Machine-learning estimates, not calculations

According to estimated hybrid DFT (HSE06), the P–Mn complex (P_Hf–Mn_i) in m-hafnium oxide (remark: shallow levels aren't counted) has a trap level E_t − E_v (2-/3-) of 5.29 eV.